Approximate values: calculated results with some random noise added.

Modelling BaSrTi2O6(110) [perovskite (100)] with a Cu2WS4(001) overlayer with approximate r2SCAN+rVV10, one finds that the work of separation W_sep is about 0.1 J/m^2.
The approximate r2SCAN with HSE06 band edges n-type SBH for the Os/GaN(0001) interface (remark: this method failed its lab check) is about 1.91 eV.
In the case of the Sb-doped a-Ti0.50(Si,Ge)0.50/Si0.5Ge0.5 contact (sample 2, dopant on Ge site 3 in plane 5, with 2 Ge and 2 Si neighbors), the change in electron Schottky barrier height from approximate r2SCAN (VASP, relaxed, k points: 4, spin orbit: False) is about -0.84 eV.
At the approximate r2SCAN+rVV10 with HSE06 band edges level, the band offset VBM(film) − VBM(substrate) for P4/nmm NdOCl(001) on P-3m1 CaMg2Bi2(0001) (remark: 4f levels left out) is -5.0 eV.
What does approximate DFT (r2SCAN) give for the migration barrier in the (0 0 1) plane of interstitial vanadium diffusion in ZnO (doubly positive, unpaired electrons: 3) (remark: In r2SCAN a form with the displaced host atom further from the guest, or the host further rearranged, lies up to 0.2 eV below the lowest compact form; At the lowest form or the saddle a carrier is only weakly bound, and spreads over much of the supercell)? about 0.74 eV.
The binding energy of the complex (Fermi level at the host's own trapped hole's level, positive = bound) that approximate hybrid DFT (HSE06) assigns to the complex formed by an Al substitutional on Zr and a Mg substitutional on Hf in HfZrO4 (Pc, compositionally ordered alloy) (remark: the host may rearrange around Al_Zr–Mg_Hf(0); Al_Zr–Mg_Hf can rearrange into a lower defect; the host may rearrange around Al_Zr(+1); the host may rearrange around Mg_Hf(+1); a lower state of Mg_Hf(+1) may be missing) is about 0.7 eV.
Applied to Ti on Hf's site in monoclinic HfO2 (P21/c), approximate PBE0 gives the (−/2−) charge transition level above the VBM as 6.1 eV.
With the approximate hybrid DFT (HSE06) functional, the binding energy of the complex ((Se_S-H_i)⁰ from Se_S⁰ + H_i⁰, positive = bound) for the complex formed by a Se substitutional on S and interstitial H in 2H-MoS2 works out to 0.03 eV.
The approximate r2SCAN+rVV10 with HSE06 band edges functional places the band offset CBM(film) − CBM(substrate) for a HfSe3(001)/SrNb2O6(010) stack at about -1.7 eV.
In this work, the E(Si site, 2nd Si0.5Ge0.5 atomic layer) − E(main interface site) for Mg in place of Ge or Si at the interface of Si0.5Ge0.5 on Si(111) (1.95×10¹⁴ per cm²) (remark: the alloy is an ordered stand-in) at the approximate DFT (r2SCAN) level is about -0.01 eV.
The approximate hybrid DFT (HSE06) (0/2−) charge transition level below the CBM for the complex formed by a Ge substitutional on Y and a N substitutional on O in C-type Y2O3 is about 2.1 eV.
We consider La on Hf's site next to Y on Hf's site in HfO2 (Pca21), for which the approximate hybrid DFT (HSE06) (0/2−) charge transition level below the CBM is about 5.62 eV.
For the complex formed by a Ga substitutional on Hf and a La substitutional on Zr in HfZrO4 (Pc, compositionally ordered alloy) (remark: some electrons of Ga_Hf–La_Zr(-4) may be the host's own; the host may rearrange around Ga_Hf–La_Zr(-4)), we find the approximate hybrid DFT (HSE06) (2−/4−) charge transition level below the CBM to be -0.19 eV.
Result for the complex formed by a Be substitutional on Ga and a Si substitutional on Ga in GaAs, approximate hybrid DFT (HSE06) level, binding energy of the complex (neutral defects, positive = bound): 1.22 eV.
For the n-type SBH for the Re/SiGe(110) interface, the approximate r2SCAN with HSE06 band edges value is 0.13 eV.
Result for Ga_i migration in orthorhombic YF3 (Pnma, triply positive), approximate DFT (r2SCAN) level, E_mig along [0 1 0]: 2.40 eV.
